Surrogate-model predictions for known or invented materials:

We ran ML-HSE06 on CaHfGeO5 (C2/c) and found that its high-frequency dielectric constant is 3.32. We ran ML-r2SCAN on NaTbP4O12 (P2_1/c) and found that its r2SCAN high-frequency relative permittivity is 2.59. When Y8ZnNi3F32 (C2/m) is calculated with ML-HSE06, the high-frequency dielectric constant is 2.27. When LaBO3 (lanthanum orthoborate) (R-3c) is calculated with ML-r2SCAN, the high-frequency dielectric constant is 3.50. We ran ML-HSE06 on Sr3SnTe4 (P4/mmm) and found that its high-frequency dielectric constant is 9.7. We ran ML-r2SCAN and r2SCAN+rVV10 on VAg3Au2Se5S2 (P-1) and found that its high-frequency dielectric constant is 9.9. We ran ML-r2SCAN and r2SCAN+rVV10 on Rb5H3Cl2 (C2/m) and found that its high-frequency dielectric constant is 2.42. When Sr2CdF6 (P-3m1) is calculated with ML-r2SCAN0, the high-frequency dielectric constant is 2.25. When AgReO4 (I41/a) is calculated with ML-r2SCAN, the r2SCAN high-frequency relative permittivity is 4.24. We ran ML-r2SCAN+rVV10 and HSE06 on Cs2NiP2S6 (P21/c) and found that its high-frequency dielectric constant is 4.18. We ran ML-HSE06 on Ca2Co(BO3)2 (P23) and found that its high-frequency dielectric constant is 2.97. We ran ML-r2SCAN on Y13N15 (Cmmm) and found that its high-frequency dielectric constant is 8.3. When Mn2AlCr3O8 (P-1) is calculated with ML-HSE06, the high-frequency dielectric constant is 4.23. We ran ML-r2SCAN on Cs3Sr2In3Sn4F24 (P-1) and found that its high-frequency dielectric constant is 2.54. When GaBO3 (gallium orthoborate) (R-3c) is calculated with ML-HSE06, on the structure from r2SCAN, the high-frequency dielectric constant (HSE06) is 3.32. We ran ML-r2SCAN on AgPd(InF4)F2 (P1) and found that its high-frequency dielectric constant is 3.10. We ran ML-r2SCAN on Rb4Ca3H10 (I4/mmm) and found that its r2SCAN high-frequency relative permittivity is 2.88. We ran ML-HSE06 on Cs3Sr2F7 (I4/mmm) and found that its high-frequency dielectric constant is 2.11. When Ba2MgO3 (C2/c) is calculated with ML-HSE06, the high-frequency dielectric constant is 3.52. When NaHoS2 (R-3m) is calculated with ML-HSE06, the high-frequency dielectric constant is 4.66. When ordered Hg0.5Cd0.5Te (Cm) is calculated with ML-r2SCAN and r2SCAN+rVV10, the high-frequency dielectric constant is 10.5. We ran ML-r2SCAN+U and HSE06 on CH7N7O4 (Pc) and found that its high-frequency dielectric constant is 2.62. When MgBa2Te3 (Cc) is calculated with ML-HSEsol, the high-frequency dielectric constant is 5.47. When ClSO4 (P2_12_12) is calculated with ML-r2SCAN and r2SCAN+rVV10, the high-frequency dielectric constant is 2.82.